Surrogate-model predictions

crystal & theory & remark & result \\
\hline
orthorhombic BaB2Se6(001)/orthorhombic BaTiO3(010) & ML-estimated r2SCAN+rVV10 & - & work of interfacial separation 0.5 J m⁻² \\
Ga(010)/PtCoO2(01−12) & ML-estimated r2SCAN+rVV10 & this method has passed no lab check, and failed one on pairs that react & work of separation (WoS) 2.3 J m⁻² \\
Fm-3m Ir(111) on P6/mmm BaAg5(11-21) & ML-estimated r2SCAN+rVV10 & - & work of interfacial separation 2.8 J m⁻² \\
cubic AlP(111)B/cubic CdF2(111) & ML-estimated r2SCAN+rVV10 & - & work of interfacial separation 1.8 J m⁻² \\
tetragonal NbP(101)/orthorhombic CsCuO(110) & ML-estimated r2SCAN+rVV10 & this method failed a lab check: work of separation & work of interfacial separation 0.6 J m⁻² \\
cubic SrPd2(111)/monoclinic In2Ge2O7(110) & ML-estimated r2SCAN+rVV10 & this method failed a lab check: work of separation & work of interfacial separation 1.7 J m⁻² \\
orthorhombic KO(010)/olivine-type Ca2GeO4(101) & ML-estimated r2SCAN+rVV10 & - & work of interfacial separation 1 J m⁻² \\
hexagonal Ru(0001)/body-centered tetragonal In(001) & ML-estimated r2SCAN+rVV10 & - & work of interfacial separation 2.9 J m⁻² \\
ε-Cu15Si4(110)/tetragonal Hf3Ge2(111) & ML-estimated r2SCAN+rVV10 & - & work of interfacial separation 3.7 J m⁻² \\
P63/mmc VP(10-10) on P-3m1 Hf2N2S(0001) & ML-estimated r2SCAN+rVV10 & this method failed a lab check: work of separation & work of interfacial separation 1.2 J m⁻² \\
413 MAX phase AlTi4N3(0001)/trigonal BaZnO2(0001) & ML-estimated r2SCAN+rVV10 & this method failed a lab check: work of separation & work of interfacial separation 1.8 J m⁻² \\
cubic MgPd(110)/tetragonal ZnGeAs2(110) & ML-estimated r2SCAN+rVV10 & this method failed a lab check: work of separation & work of interfacial separation 1.7 J m⁻² \\
P21/c MoO2(010) on P6/mmm YB2(10-11) & ML-estimated r2SCAN+rVV10 & - & work of interfacial separation 2.5 J m⁻² \\
α-W(110)/tetragonal Ta5Ge3(110) & ML-estimated r2SCAN+rVV10 & - & work of interfacial separation 5.4 J m⁻² \\
Cmc21 MoP2(010) on P4/mmm NbIr(100) & ML-estimated r2SCAN+rVV10 & - & work of interfacial separation 3.3 J m⁻² \\
orthorhombic FeAl6(100)/tetragonal HfO2(100) & ML-estimated r2SCAN+rVV10 & this method failed a lab check: work of separation & work of interfacial separation 2 J m⁻² \\
Fd-3m YIr2(110) on Fm-3m Ir(100) & ML-estimated r2SCAN+rVV10 & - & work of interfacial separation 4.7 J m⁻² \\
P63/mmc Pt2B(0001) on Cmcm ZrTe5(021) & ML-estimated r2SCAN+rVV10 & - & work of interfacial separation 1.5 J m⁻² \\
trigonal HfS2(0001)/rhombohedral RbPrSe2(0001) & ML-estimated r2SCAN+rVV10 & - & work of interfacial separation 0.3 J m⁻² \\
cubic Ir(100)/hexagonal MoC(10-10) & ML-estimated r2SCAN+rVV10 & - & work of interfacial separation 5.5 J m⁻² \\
cubic ThN(111)/4H SiC(0001)A & ML-estimated r2SCAN+rVV10 & this method failed a lab check: work of separation & work of interfacial separation 4.4 J m⁻² \\
P63/mmc PtSn(10-10) on Pm-3m YPt3(100) & ML-estimated r2SCAN+rVV10 & - & work of interfacial separation 2.9 J m⁻² \\
B27-TiB(210)/cubic TaC(100) & ML-estimated r2SCAN+rVV10 & - & work of interfacial separation 3.8 J m⁻² \\
orthorhombic perovskite SrRuO3(010)/hexagonal Ti(10-10) & ML-estimated r2SCAN+rVV10 & - & work of interfacial separation 6.6 J m⁻² \\